# Output of a DFT surrogate for possibly hypothetical materials (not first-principles results)

ML-HSE06+SOC predicts that the AlGaAs (Al fraction 0.125)/In$_{0.25}$Al$_{0.75}$As$_{0.4375}$P$_{0.5625}$ interface, pseudomorphic on InAs(110) (remark: this method failed a lab check) has a hole barrier from the first layer into the second of 0.47 eV. ML-HSE06+SOC predicts that the InAs/AlAsP (P fraction 0.5) interface, pseudomorphic on AlAs$_{0.5}$P$_{0.5}$(001) (remark: this method failed a lab check) has a hole barrier from the first layer into the second of 1.19 eV. ML-HSE06+SOC predicts that the ZnO/InAlN (In fraction 0.1875) interface, pseudomorphic on GaN(0001) (remark: this method failed a lab check) has a hole barrier from the first layer into the second of 0.39 eV. ML-HSE06+SOC predicts that the Al$_{0.75}$Ga$_{0.25}$As$_{0.875}$P$_{0.125}$/In$_{0.5}$Al$_{0.5}$As$_{0.125}$P$_{0.875}$ interface, pseudomorphic on GaAs(001) (remark: this method failed a lab check) has a hole barrier from the first layer into the second of 0.21 eV. ML-HSE06+SOC gives the InGaN (In fraction 0.1875)/AlP interface, pseudomorphic on GaN(0001) (remark: this method failed a lab check) a hole barrier from the first layer into the second of 0.07 eV. ML-HSE06+SOC predicts that the In$_{0.25}$Al$_{0.125}$Ga$_{0.625}$N/AlGaN (Al fraction 0.375) interface, pseudomorphic on In$_{0.1875}$Al$_{0.8125}$N(10−10) (remark: this method failed a lab check) has a hole barrier from the first layer into the second of 0.46 eV. ML-HSE06+SOC gives the GaSb/AlGaSb (Al fraction 0.625) interface, pseudomorphic on AlP$_{0.3125}$Sb$_{0.6875}$(001) (remark: this method failed a lab check) a hole barrier from the first layer into the second of 0.28 eV. ML-HSE06+SOC gives the AlN/In$_{0.125}$Al$_{0.5}$Ga$_{0.375}$N interface, pseudomorphic on GaN(0001) (remark: this method failed a lab check) a hole barrier from the first layer into the second of -0.34 eV. ML-HSE06+SOC gives the Zn$_{0.125}$Cd$_{0.875}$S$_{0.5}$Te$_{0.5}$/In$_{0.4375}$Ga$_{0.5625}$As$_{0.125}$Sb$_{0.875}$ interface, pseudomorphic on InP(001) (remark: this method failed a lab check) a hole barrier from the first layer into the second of -1.22 eV. ML-HSE06+SOC predicts that In0.0625Al0.1875Ga0.75N/In0.0625Al0.75Ga0.1875N on GaN(0001) (remark: this method failed a lab check) has a hole barrier from the first layer into the second of 0.36 eV. ML-HSE06+SOC gives the Si$_{0.75}$Ge$_{0.125}$Sn$_{0.125}$/Hg$_{0.125}$Zn$_{0.875}$S$_{0.25}$Se$_{0.75}$ interface, pseudomorphic on GaAs(110) (remark: this method failed a lab check) a hole barrier from the first layer into the second of 1.13 eV. ML-HSE06+SOC gives the Al$_{0.875}$Ga$_{0.125}$As$_{0.8125}$P$_{0.1875}$/InGaP (In fraction 0.5) interface, pseudomorphic on In$_{0.9375}$Ga$_{0.0625}$P(001) (remark: this method failed a lab check) a hole barrier from the first layer into the second of -0.07 eV. ML-HSE06+SOC gives the SiGe (Ge fraction 0.125)/SiGe (Ge fraction 0.1875) interface, pseudomorphic on Si(001) (remark: this method failed a lab check) a hole barrier from the first layer into the second of -0.07 eV. ML-HSE06+SOC gives Al0.6875Ga0.3125As0.5Sb0.5/Al0.5Ga0.5As0.75Sb0.25 on InP(001) (remark: this method failed a lab check) a hole barrier from the first layer into the second of 0.02 eV. ML-HSE06+SOC gives the InGaAs (In fraction 0.3125)/ZnMgS (Zn fraction 0.125) interface, pseudomorphic on In$_{0.625}$Ga$_{0.375}$P(001) (remark: this method failed a lab check) a hole barrier from the first layer into the second of 2.33 eV. ML-HSE06+SOC gives the GaAs/SiGe (Ge fraction 0.84375) interface, pseudomorphic on Ge(110) (remark: this method failed a lab check) a hole barrier from the first layer into the second of -0.49 eV.